Reminder to self: ML-estimated enthalpy of formation ΔH_f of U5Al3 = -0.19 eV/atom. It is known that LaFeUO6 has an ML-estimated volume per atom V₀ of 13.44 Å³.